# Machine-learning estimates for materials that may not exist (not simulated directly)

Crystal  Space group  Functional  Energy offset ΔE to the next same-spin valence band [eV]
CaNiNpO6  C2/c  ML-r²SCAN+U  0.004
RaFeSn2F8  P-1  ML-r²SCAN+U  0.870
Rb5FeO4  Pbca  ML-r²SCAN+U  0.000
La2NiAs6PtO15  C2/m  ML-r²SCAN  0.091
CsInRuO4  P-1  ML-r²SCAN+rVV10  0.073
Se4H5GdN2O7S  P21/c  ML-r²SCAN+rVV10  0.003
CdCu3V2O8(OH)2  P-1  ML-r²SCAN  0.033
C6H8Br2CuN2  C2/m  ML-r²SCAN+rVV10  0.010
Mn3BiTe18P3O49  P-1  ML-r²SCAN+U  0.040
Cs2AgEuF6  Fm-3m  ML-r²SCAN  0.000
KCu2Ca2V3O12  C2/c  ML-r²SCAN  0.002
Li2NiSiO4  Pc  ML-r²SCAN+U  0.006